Machine-learning estimates for known or invented materials (not simulated directly)

Ba7AsS5 (space group P42/mnm) was studied in ML-r2SCAN+rVV10, where its states at Fermi level with spin-orbit coupling equals 0.186 per eV per atom.
Sc₈P₃Te₃S (space group R3̄m) was studied in ML-r2SCAN, where its states at Fermi level with spin-orbit coupling equals 0.465 per eV per atom.
Within ML-r2SCAN, the Ca-Cu-Ag-Au compound Ca₈CuAgAu (space group C2) is found to have a states at Fermi level with spin-orbit coupling of 0.77 per eV per atom.
Within ML-r2SCAN, Cr5Sn3Se (space group P63/mcm) is found to have a states at Fermi level with spin-orbit coupling of 0.478 per eV per atom.